Calculated results with some random noise added

Task: estimate the approximate HSE result for a complex of a carbon substitutional on oxygen and a titanium substitutional on hafnium in ordered Hf0.5Zr0.5O2 [Pc, no. 7] (an ordered alloy) (remark: the host may rearrange around C_O–Ti_Hf(+4)).
Answer: ε(4+/2+) − Ev 2.3 eV

Q: What does approximate HSE give for a complex of a nitrogen substitutional on oxygen and a nitrogen substitutional on oxygen in o-hafnia [Pca21, no. 29]?
A: The ε(2+/1+) − Ev is 2.96 eV.

Q: What does approximate HSE give for a complex of a magnesium substitutional on aluminum and a nitrogen substitutional on oxygen in corundum (aluminum oxide)?
A: The ε(3+/2+) − Ev is 1.19 eV.

Q: What does approximate HSE give for Mg on Al's site next to a vacancy of Al in wurtzite AlN [P63mc] (remark: Mg_Al–v_Al(-4) may not be converged; Mg_Al–v_Al can rearrange into a lower defect)?
A: The ε(3-/4-) − Ev is 2.84 eV.

Q: What does approximate HSE give for a nitrogen substitutional on oxygen in rutile germania (remark: the host may rearrange around N_O(+4))?
A: The ε(4+/0) − Ev is 0.5 eV.

Q: What does approximate HSE give for As on Si's site next to As on Si's site in alpha-quartz SiO2 [P3221] (remark: the host may rearrange around As_Si–As_Si(0); the host may rearrange around As_Si–As_Si(-2))?
A: The ε(0/2-) − Ev is 5.33 eV.